Machine-learning estimates for possibly hypothetical materials (not first-principles results):

Compound & Symmetry & Functional & Ideal solar conversion efficiency of a 0.5 micron thick PV cell without phonon-assisted absorption [%] \\
\hline
Zr8Hf7FeO32 & I-42m, No. 121 & ML-r²SCAN shifted to the HSE06 gap with spin–orbit coupling & 11.0 \\
H16PtC20N6O10 & Fdd2, No. 43 & ML-r²SCAN+rVV10 shifted to the HSE06 gap & 1.8 \\
Bi2AuCs5 & R-3m, No. 166 & ML-r²SCAN+rVV10 shifted to the HSE06 gap & 19.0 \\
AlAgCa2S4 & P2/m, No. 10 & ML-r²SCAN shifted to the HSE06 gap with spin–orbit coupling & 9.7 \\
ZrLaAgO4 & P4/nmm, No. 129 & ML-r²SCAN shifted to the HSE06 gap & 0.7 \\
Al4CaSr3BaS11 & P-1, No. 2 & ML-r²SCAN+rVV10 shifted to the HSE06 gap & 0.0 \\
Ga2Mg2PN5 & Cm, No. 8 & ML-r²SCAN+rVV10 shifted to the HSE06 gap & 0.1 \\
BiSc3Te6 & P21/m, No. 11 & ML-r²SCAN shifted to the HSE06 gap with spin–orbit coupling & 17.6 \\
H10C6BrN2O4F & C2/m, No. 12 & ML-r²SCAN+rVV10 shifted to the HSE06 gap & 0.0 \\
CaBiO(VO4) & P-1 & ML-r²SCAN shifted to the HSE06 gap with spin–orbit coupling & 0.3 \\
Cd6Nb3As3Cl10 & I-42d, No. 122 & ML-r²SCAN+rVV10 shifted to the HSE06 gap & 22.1 \\
K4SiGeS6 & P1, No. 1 & ML-r²SCAN+rVV10 shifted to the HSE06 gap & 0.3 \\
O12H17PS & P21 & ML-r²SCAN+rVV10 shifted to the HSE06 gap & 0.1 \\
SrGe2VO7 & C2 & ML-r²SCAN+U shifted to the HSE06 gap & 1.6 \\
corundum-type Nb2Co4O9 & - & ML-r²SCAN+U shifted to the HSE06 gap & 0.7 \\
Ti3HgBa2O9 & P3, No. 143 & ML-r²SCAN shifted to the HSE06 gap & 0.1 \\
C7H10BiO5P & P-1 & ML-r²SCAN+rVV10 shifted to the HSE06 gap & 0.0 \\
AgNbS3 & Pnma & ML-r²SCAN shifted to the HSE06 gap & 26.6 \\
Sr2ZnSi2O7 & P-421m & ML-r²SCAN shifted to the HSE06 gap & 0.0 \\
FrSr2GePbI5 & P-1, No. 2 & ML-r²SCAN+rVV10 shifted to the HSE06 gap & 20.6 \\
FeCl3O9 & R-3, No. 148 & ML-r²SCAN shifted to the HSE06 gap & 1.0 \\
Zn4Sn2Bi2Se2S7 & Fdd2 & ML-r²SCAN shifted to the HSE06 gap & 25.3 \\
ScFeSr3O6 & R-3c, No. 167 & ML-r²SCAN shifted to the HSE06 gap & 0.4 \\
C22H34Br2Ni2O20 & P-1, No. 2 & ML-r²SCAN+rVV10 shifted to the HSE06 gap & 0.0 \\
Sn2Ca6NBr & Fm-3m, No. 225 & ML-r²SCAN+rVV10 shifted to the HSE06 gap & 20.6 \\
PbBi2Se2S2 & Cccm & ML-r²SCAN shifted to the HSE06 gap with spin–orbit coupling & 13.0 \\
V2Li2SnO8 & I41cd, No. 110 & ML-r²SCAN+U shifted to the HSE06 gap & 0.0 \\
BeSnS3O12 & R3c, No. 161 & ML-r²SCAN shifted to the HSE06 gap & 0.1 \\
PdKRbO2 & Imm2, No. 44 & ML-r²SCAN+rVV10 shifted to the HSE06 gap & 0.6 \\
Cd2VCa5AsP5 & Pmc21, No. 26 & ML-r²SCAN+rVV10 shifted to the HSE06 gap & 24.5 \\
AuNa5O2Se & P4/mmm, No. 123 & ML-r²SCAN shifted to the HSE06 gap & 0.9 \\
SnPo3O8 & Ia-3 & ML-r²SCAN shifted to the HSE06 gap & 0.0 \\